Rough figures, taken from calculations and perturbed at random

approximate DFT-HSE06 predicts that Hf on Y's site next to a vacancy of O in cubic Y2O3 (Ia-3) has a pairing energy for (Hf(Y)–v(O))^{0} from Hf(Y)^{0} + v(O)^{0} (> 0 is attractive) of 0.82 eV.

approximate DFT-HSE06 predicts that the vacancy-H pair (v(Si)–H(i)) in hafnium silicate (I41/amd) (remark: v_Si(-4) may not be converged; v_Si can rearrange into a lower defect) has a pairing energy for EF at the CBM (> 0 is attractive) of -1.06 eV.

approximate DFT-HSE06 gives the Mg-Si pair (Mg(Ga)–Si(Ga)) in gallium arsenide a pairing energy for neutral defects (> 0 is attractive) of 1.45 eV.

approximate DFT-HSE06 gives the Hf-Li pair (Hf(In)–Li(Zn)) in IGZO (P2/m) (an ordered alloy) a pairing energy for (Hf(In)–Li(Zn))^{2+} from Hf(In)^{1+} + Li(Zn)^{1+} (> 0 is attractive) of -0.67 eV.